compound  functional  remark  result
P6322 BaAl2O4(0001) on Pnnm InS(100), fit 2  ML-r²SCAN+rVV10 with HSE06 band edges  -  valence band offset (BaAl2O4 relative to InS) -0.8 eV
GaAs(110)/tetragonal HfO2(100) heterojunction  ML-r²SCAN+rVV10 with HSE06 band edges  -  valence band offset (GaAs relative to HfO2) 3.7 eV
P-3m1 SrMg2N2(0001) on P21/c XeF3(010)  ML-r²SCAN+rVV10 with HSE06 band edges  -  valence band offset (SrMg2N2 relative to XeF3) 2.1 eV
P-43m Cu3NbSe4(110) on Cm ScAl3N4(010) [wurtzite (11-20)]  ML-r²SCAN+rVV10 with HSE06 band edges  -  valence band offset (Cu3NbSe4 relative to ScAl3N4) 1.1 eV
R-3m RbNdS2(10-11) on Pbca PdS2(001)  ML-r²SCAN+rVV10 with HSE06 band edges  4f levels left out  valence band offset (RbNdS2 relative to PdS2) -0.6 eV
rhombohedral MoS2(0001)/TaBO4(110) heterojunction  ML-r²SCAN+rVV10 with HSE06 band edges  -  valence band offset (MoS2 relative to TaBO4) 3.9 eV
Ca4As2O(101)/CsN3(101) heterojunction, fit 2  ML-r²SCAN+rVV10 with HSE06 band edges  -  valence band offset (Ca4As2O relative to CsN3) 3.4 eV
Fd-3m CoAl2O4(110) on R-3m CdCN2(01-12)  ML-r²SCAN+rVV10 with HSE06 band edges  -  valence band offset (CoAl2O4 relative to CdCN2) -0.2 eV
LiH(100)/ZnSb2O6(100) heterojunction  ML-r²SCAN+rVV10 with HSE06 band edges  -  valence band offset (LiH relative to ZnSb2O6) 2.4 eV
ZnSe(100)/FeS2(100) heterojunction  ML-r²SCAN+rVV10 with HSE06 band edges  -  valence band offset (ZnSe relative to FeS2) 0.4 eV
CaO(100)/BaZnF4(010) heterojunction  ML-r²SCAN+rVV10 with HSE06 band edges  -  valence band offset (CaO relative to BaZnF4) 3.6 eV
CaNb2O4(100)/CsGeI3(11-20) heterojunction  ML-r²SCAN+rVV10 with HSE06 band edges  -  valence band offset (CaNb2O4 relative to CsGeI3) 0.3 eV
cubic CdSe(110)/CuGaS2(101) heterojunction  ML-r²SCAN+rVV10 with HSE06 band edges  -  valence band offset (CdSe relative to CuGaS2) -0.4 eV
CaP(10-10)/rhombohedral Al2O3(0001) heterojunction  ML-r²SCAN+rVV10 with HSE06 band edges  -  valence band offset (CaP relative to Al2O3) 4.9 eV
cubic GeTe(110)/CdBr2(0001) [4H polytype] heterojunction  ML-r²SCAN+rVV10 with HSE06 band edges  -  valence band offset (GeTe relative to CdBr2) 3.4 eV
PtO2(010)/Rb2SnCl6(110) heterojunction  ML-r²SCAN+rVV10 with HSE06 band edges  -  valence band offset (PtO2 relative to Rb2SnCl6) 1.5 eV
Rb2CaH4(001)/BP(110) heterojunction  ML-r²SCAN+rVV10 with HSE06 band edges  -  valence band offset (Rb2CaH4 relative to BP) 0.5 eV
PbI2(0001) [4H polytype]/ZnAl2Se4(100) heterojunction  ML-r²SCAN+rVV10 with HSE06 band edges  -  valence band offset (PbI2 relative to ZnAl2Se4) 0.9 eV
Ba2ZnN2(101)/KN3(001) heterojunction  ML-r²SCAN+rVV10 with HSE06 band edges  -  valence band offset (Ba2ZnN2 relative to KN3) 3.4 eV
BaMg2P2(0001)/As2Te3(001) heterojunction  ML-r²SCAN+rVV10 with HSE06 band edges  -  valence band offset (BaMg2P2 relative to As2Te3) -0.2 eV
CdTe(110)/KInTe2(100) heterojunction  ML-r²SCAN+rVV10 with HSE06 band edges  -  valence band offset (CdTe relative to KInTe2) 0.6 eV
RbI(100)/V2MoO8(010) heterojunction  ML-r²SCAN+rVV10 with HSE06 band edges  -  valence band offset (RbI relative to V2MoO8) 1.1 eV
ZnF2(100)/PtAs2(100) heterojunction  ML-r²SCAN+rVV10 with HSE06 band edges  -  valence band offset (ZnF2 relative to PtAs2) -4.0 eV
K2O(111)/Ga2S3(010) heterojunction  ML-r²SCAN+rVV10 with HSE06 band edges  -  valence band offset (K2O relative to Ga2S3) 1.6 eV
P4/nmm LaCuOS(102) on P4/nmm Ba2OTe(001)  ML-r²SCAN+rVV10 with HSE06 band edges  -  valence band offset (LaCuOS relative to Ba2OTe) 0.4 eV
Fm-3m Cs2SnCl6(100) on F-43m InP(110)  ML-r²SCAN+rVV10 with HSE06 band edges  -  valence band offset (Cs2SnCl6 relative to InP) -2.4 eV
Pm-3m Rb3AuO(100) on F-43m SiGe(110)  ML-r²SCAN+rVV10 with HSE06 band edges  -  valence band offset (Rb3AuO relative to SiGe) -0.7 eV
tetragonal GeO2(100)/AgInTe2(001) heterojunction  ML-r²SCAN+rVV10 with HSE06 band edges  -  valence band offset (GeO2 relative to AgInTe2) -3.2 eV
Ar(111)/TiS2(0001) heterojunction  ML-r²SCAN+rVV10 with HSE06 band edges  -  valence band offset (Ar relative to TiS2) -4.9 eV
F-43m GaN(110) on Pnma LaRhO3(001)  ML-r²SCAN+rVV10 with HSE06 band edges  -  valence band offset (GaN relative to LaRhO3) -0.1 eV
I4/mmm KAgO(110) on I41/amd HfSiO4(100)  ML-r²SCAN+rVV10 with HSE06 band edges  -  valence band offset (KAgO relative to HfSiO4) 1.6 eV
Ba2ZnN2(101)/ScNbO4(11-1) heterojunction  ML-r²SCAN+rVV10 with HSE06 band edges  -  valence band offset (Ba2ZnN2 relative to ScNbO4) 4.0 eV